Every entry in this file is a machine-learned estimate of what the listed functional would return, not a calculated or measured result. Some random noise has been added.

Applied to the Be2C2V complex in Si-I, ML-estimated DFT-HSE06 gives the total complex binding energy (summed formation energies of the neutral constituents minus that of the neutral cluster) as 4.01 eV.
The ML-estimated DFT-HSE06 prediction for the association energy (positive if bound) for neutral defects of S on the Ge site neighboring the W interstitial in zinc-blende GeSi (F-43m, compositionally ordered alloy) is 1.0 eV.
As for a complex of O replacing Ge and Li replacing Ge (OGe–LiGe) in zinc-blende SiGe (ordered alloy phase), the pairing energy (neutral pair from neutral constituents, > 0 is attractive) with ML-estimated DFT-HSE06 comes out at about 2.81 eV.
The ML-estimated DFT-r2SCAN value of the interface segregation energy (referenced to the dopant inside the semiconductor, negative if the best interface site attracts it) for one nitrogen atom in an interstitial position at the Co/SiGe(110) interface (remark: an idealized interface) is about -0.72 eV.
With exchange and correlation described by ML-estimated DFT-HSE06, the binding energy (positive if they attract) (between neutral defects) for a vacancy of As next to P on Al's site in zinc-blende AlAs (F-43m) is about 2.70 eV.
ML-estimated r²SCAN+rVV10 | the Ru(0001)/Ta2C(01-12) stack with fluorine impurities at 4.4e14 cm⁻² between the layers (remark: this method has passed no lab check, and failed one on pairs that react) | work of separation (relaxed separated slabs minus the joined interface, per unit area, with the impurity on its preferred side) | 2.6 J/m^2
Result for Bi on Ge's site next to interstitial Pd in zinc-blende SiGe (F-43m, an ordered alloy), ML-estimated DFT-HSE06 level, binding energy E_b (neutral defects, energy cost of separating the pair): about -0.02 eV.
As for TiAl(101) in contact with Pd-terminated PdCoO2(0001) across an interface containing carbon impurities at 1.2e15 cm⁻² (remark: not checked against measurements), the work of separation (relaxed, with the impurity staying on whichever surface gives the lower energy) with ML-estimated DFT-r2SCAN comes out at 3.32 J/m^2.
According to ML-estimated DFT-HSE06, the binding energy of the complex (positive means attraction) for neutral defects for Sr_Ca–P_F in cubic CaF2 equals -0.2 eV.
Based on ML-estimated DFT-HSE06, the binding energy (positive if they attract) (between neutral defects) for S on Ge's site next to W on Ge's site in diamond-cubic Ge (Fd-3m) is estimated at 1.7 eV.
We consider the N–Cd complex (N_Ge–Cd_Si) in zinc-blende Si₀.₅Ge₀.₅ (long-range-ordered alloy), for which the ML-estimated DFT-HSE06 binding energy for neutral pair from neutral constituents (energy cost of separating the pair) is about 1.97 eV.
Within ML-estimated DFT-HSE06, the E_bind (energy released on pairing) for neutral defects for a defect pair of substitutional P on the O site and a Pt interstitial in α-quartz germanium(IV) oxide comes to 4.5 eV.
We report the ML-estimated DFT-HSE06 association energy (isolated defects minus complex) for neutral defects for H on O's site next to Na on In's site in bixbyite In2O3 (Ia-3) as 2.0 eV.
In the case of Au on Ge's site next to interstitial Au in alpha-quartz GeO2 (P3121), the binding energy (positive if they attract) (between neutral defects) from ML-estimated DFT-HSE06 is 2.3 eV.
ML-estimated DFT-HSE06 association energy for neutral defects (energy released on pairing) for the complex formed by the Cr interstitial and the Fe interstitial (Cr_i–Fe_i) in zinc-blende CdTe (F-43m): about 3.68 eV.
The binding energy E_b (isolated defects minus complex) for neutral defects obtained with ML-estimated DFT-HSE06 for a Bi–Pd defect pair (Bi(O)–Pd(Si)) in quartz (silica) (P3_221) is 5.9 eV.
Evaluating the complex binding energy for neutral pair from neutral constituents (energy cost of separating the pair) for the Cu-Zn pair (Cu_i–Zn_i) in diamond-cubic Ge (Fd-3m, cubic) with ML-estimated DFT-HSE06 gives 0.69 eV.
